Y₂Ta₂RuB₆ (Cmmm) / ML-r²SCAN / reflectance (550 nm) 48.3 %
Y₉In₁₄Si₄Ni₆Pt₁₄ (P2₁/c) / ML-r²SCAN / reflectance (550 nm) 51.2 %
Mn₃Sn₃In₂ (R3m) / ML-r²SCAN / resistivity times mean free path 20.0 ×10⁻¹⁶ Ω m²
Rb₃OsH₇ (P4₂/mnm) / ML-r²SCAN / predicted band gap with spin-orbit coupling 2.34 eV